Compound	Symmetry	Theory	Static dielectric constant
B8 Ba4 Br3 Ga2 Na1 O18	P4₂nm	ML-r2SCAN meta-GGA	8.2
BiAuO2	R-3m	ML-r2SCAN and HSE06	22.4
Ba2 Bi1 Co1 O5	Pbcm	ML-r2SCAN+U and HSE06	18.4
Mn1 O4 Pd1	C2/m	ML-r2SCAN+U+rVV10 and HSE06	12.8
BiVO4	I41/amd	ML-PBEsol+U	55.4
Cd2Ga6Sb4Se4S	P-1	ML-r2SCAN and r2SCAN+rVV10	12.8
ordered La₃In₃.₇₅Ga₁.₂₅O₁₂	Ia3̄d	ML-r2SCANh	15.7
As4 Na6 S16 Sn3	R3m	ML-r2SCAN meta-GGA	10.7